Machine-learning estimates, not calculations

compound, symmetry, system, functional, result
HfO2, -, "Pd_i with charge 0, polar orthorhombic", ML-estimated r2SCAN, migration barrier 1.16 eV
SiO2, P3221, "Be migration by the interstitial mechanism, α-quartz, charge 0", surrogate HSE06, activation energy for migration 1.39 eV